Learned estimates of DFT results for real and hypothetical materials.

We ran ML-r2SCAN+rVV10 on tantalum niobium aluminum sulfide (Ta2NbAl2S7) in P4/nmm, #129 and found that its E_form is -1.16 eV atom⁻¹.
We ran ML-r²SCAN on BaHf3Ag4As4 in R-3m and found that its bulk modulus K is 87 GPa.
When the β-(Al0.75In0.25)2O3/β-(Al0.25Ga0.75)2O3 heterojunction, strained to β-Al0.25Ga1.75O3 (010) is calculated with an ML model of a dielectric-dependent hybrid + SOC (remark: this method failed a lab check), the hole barrier from the first layer into the second layer is -0.31 eV.
We ran ML-r²SCAN on the (01-18) surface of Th13N14 in R-3m and found that its E_surf is 1.20 J/m^2.
We ran ML-r²SCAN on nickel thorium nitride (NiThN2) in I4/mcm, #140 and found that its bulk modulus K is 202 GPa.
We ran ML-r²SCAN on the (0001) facet of manganese silicide (MnSi5) in P-62m, #189 and found that its E_surf is 1.26 J/m^2.
We ran ML-r²SCAN on amorphous AlGeOxNy (Al:Ge = 61:39, O:N = 90:10) (remark: a learned potential made the glass) and found that its predicted band gap E_g including band-tail states is 3.23 eV.
When the (001) surface of BaIr2B2 in I4/mmm is calculated with ML-r2SCAN+rVV10, the E_surf is 1.05 J/m^2.
When the (100) facet of calcium copper scandium selenide (CaCuScSe3) in Cmcm, #63 (from the bulk band edges) is calculated with ML-HSE06, the ionization energy is 5.08 eV.
We ran ML-r2SCAN+rVV10 with HSE06 band edges on a film of LaCu2(0001) on hexagonal Si3N4(0001) (remark: this method failed a lab check) and found that its n-type Schottky barrier height is 3.95 eV.
When Nb3Au2/CdTe(001) is calculated with ML-r²SCAN, the specific interface energy γ_i is 0.74 J/m^2.
When xenon(II) bromide in I4/mmm, #139 is calculated with ML-GW (G0W0 from r2SCAN), the predicted energy gap is 3.29 eV.
When the (100) facet of PbMgYO4F in C2/c, #15 is calculated with ML-r2SCAN+rVV10, the ionization energy is 6.70 eV.
When the AlAsSb (Sb fraction 0.75)/In0.1875Al0.125Ga0.6875P heterojunction, strained to GaAs (001) is calculated with ML-HSE06 + SOC (remark: this method failed a lab check), the electron barrier from the first layer into the second layer is 0.22 eV.
We ran ML-r²SCAN on thallium thorium telluride (Tl2ThTe3) in C2/m, #12 and found that its isotope-pure κ_ph at T = 300 K, averaged over directions (BTE, r2SCAN) is 0.58 W/(m·K).
We ran ML-r²SCAN on amorphous W0.8Na0.12B0.08O2.58 (remark: a learned potential made the glass) and found that its low-frequency dielectric constant is 10.7.